Estimated by a model fitted to DFT

## Im-3m Li(100) on P6/mmm SrPd5(11-21)
ML-predicted r2SCAN+rVV10 results
ideal work of separation: 2.4 J/m2

## P42/mnm TaO2(100) on I41/amd Sn(110)
ML-predicted r2SCAN+rVV10 results
ideal work of separation: 0.4 J/m2